Estimates for ideal, clean interfaces

Formula	Theory	Remark	Work of separation [J/m²]
film of TiIr3(111) (Pm-3m) on Cd(10-10) (P6_3/mmc)	surrogate r²SCAN+rVV10	-	2.7
film of Nb2GaC(0001) (P6_3/mmc) on BaHCl(001) (P4/nmm)	surrogate r²SCAN+rVV10	this method failed a lab check: work of separation	0.9